- Pm-3n Nb3Au(110) on F-43m AlSb(111)B, fit 3: ML-r2SCAN+rVV10 with HSE06 band edges (remark: this method failed a lab check) electron injection barrier 1.03 eV